amorphous Ta$_2$O$_5$-Nb$_2$O$_5$-Bi$_2$O$_3$ (19 mol% Nb$_2$O$_5$ and 11 mol% Bi$_2$O$_3$, balance Ta$_2$O$_5$)
functional: ML-r²SCAN+rVV10
remark: a learned potential made the glass
mass density: 7.01 g/cc

amorphous Te$_{44}$Se$_{25}$S$_{18}$Ge$_{13}$
functional: ML-r²SCAN+rVV10
remark: a learned potential made the glass
mass density: 4.67 g/cc

Nb$_{52}$W$_{48}$ glass
functional: ML-r²SCAN
remark: a learned potential made the glass
mass density: 13.04 g/cc

amorphous In$_{0.86}$Zn$_{0.08}$Sn$_{0.06}$O$_{1.49}$
functional: ML-r²SCAN+rVV10
remark: a learned potential made the glass
mass density: 6.82 g/cc

amorphous Al$_2$O$_3$-HfO$_2$-Y$_2$O$_3$ (40 mol% HfO$_2$ and 19.2 mol% Y$_2$O$_3$, balance Al$_2$O$_3$)
functional: ML-r²SCAN+rVV10
remark: a learned potential made the glass
mass density: 5.55 g/cc

amorphous Se$_{89}$Sb$_6$Ga$_5$
functional: ML-r²SCAN+rVV10
remark: a learned potential made the glass
mass density: 4.41 g/cc

amorphous Te$_{47}$Se$_{41}$As$_{12}$
functional: ML-r²SCAN+rVV10
remark: a learned potential made the glass
mass density: 5.12 g/cc

amorphous In$_2$O$_3$-SnO$_2$-Ga$_2$O$_3$-ZnO (26.1 mol% In$_2$O$_3$, 22.5 mol% ZnO and 14.8 mol% Ga$_2$O$_3$, balance SnO$_2$)
functional: ML-r²SCAN+rVV10
remark: a learned potential made the glass
mass density: 6.36 g/cc

amorphous Al$_2$O$_3$/B$_2$O$_3$-doped MgO (10.1 mol% Al$_2$O$_3$ and 2.2 mol% B$_2$O$_3$)
functional: ML-r²SCAN+rVV10
remark: a learned potential made the glass
mass density: 2.95 g/cc

amorphous SiO$_2$-GeO$_2$-Nb$_2$O$_5$ (24 mol% GeO$_2$ and 4.2 mol% Nb$_2$O$_5$, balance SiO$_2$)
functional: ML-r²SCAN+rVV10
remark: a learned potential made the glass
mass density: 2.69 g/cc

amorphous N82Mg18 oxide
functional: ML-r²SCAN+rVV10
remark: a learned potential made the glass
mass density: 3.29 g/cc

amorphous Te$_{55}$Se$_{24}$Si$_{21}$
functional: ML-r²SCAN+rVV10
remark: a learned potential made the glass
mass density: 4.53 g/cc

amorphous TiO$_2$/Sc$_2$O$_3$-doped HfO$_2$ (5.2 mol% TiO$_2$ and 3.1 mol% Sc$_2$O$_3$)
functional: ML-r²SCAN+rVV10
remark: a learned potential made the glass
mass density: 8.99 g/cc

amorphous Al$_{0.52}$Sn$_{0.48}$O$_{0.82}$N$_{0.62}$
functional: ML-r²SCAN+rVV10
remark: a learned potential made the glass
mass density: 5.09 g/cc

amorphous Ga$_2$O$_3$/Bi$_2$O$_3$-doped ZnO (20.5 mol% Ga$_2$O$_3$ and 3.7 mol% Bi$_2$O$_3$)
functional: ML-r²SCAN+rVV10
remark: a learned potential made the glass
mass density: 5.66 g/cc

amorphous Si$_{0.61}$Al$_{0.39}$O$_{1.43}$N$_{0.25}$
functional: ML-r²SCAN+rVV10
remark: a learned potential made the glass
mass density: 2.66 g/cc